# Surrogate-model predictions for possibly hypothetical materials (not calculations)

ML-r²SCAN run on Sr4ZnRe2O12 (space group R-3m), at 300 K finished: κL (isotopically pure) = 1.77 W m-1 K-1